These calculated values have been blurred a little, so none is exact

| Compound | System | Method | Remark | Result |
|---|---|---|---|---|
| zinc-blende GaP | diffusion of the In_Ga-V_Ga complex, 3- charge state | approximate r2SCAN | The r2SCAN search in 216 sites also met a path whose top is at only about 2.1 eV | barrier to long-range migration in three dimensions 2.13 eV |
| θ-Al2O3 | S_i diffusion, 2- charge state | approximate HSE06 | - | energy barrier for migration along [0 1 0] 1.5 eV |
| ordered crystalline ZnGaInO4 | Ti_i diffusion, 4+ charge state | approximate r2SCAN | In r2SCAN a form with the displaced host atom further from the guest, or the host further rearranged, lies up to 0.9 eV below the lowest compact form | energy barrier for migration along [0 1 0] 2.16 eV |
| bixbyite Y2O3 | Ca_i diffusion, 2+ charge state | approximate HSE06 | - | barrier to long-range migration in three dimensions 1.74 eV |
| zinc-blende InP | Cl_i diffusion, 1- charge state | approximate HSE06 | - | barrier to long-range migration in three dimensions 0.92 eV |
| monoclinic ZrO2 | H_i diffusion, 1+ charge state | approximate HSE06 | - | migration energy for two-dimensional diffusion in the (1 0 0) plane 0.94 eV |
| 4H-SiC | Cl_i diffusion, 1+ charge state | approximate HSE06 | - | migration energy for two-dimensional diffusion in the (0 0 1) plane 1.93 eV |
| α-quartz GeO2 | Br_i diffusion, 1+ charge state | approximate r2SCAN | - | energy barrier for migration along [0 0 1] 0.8 eV |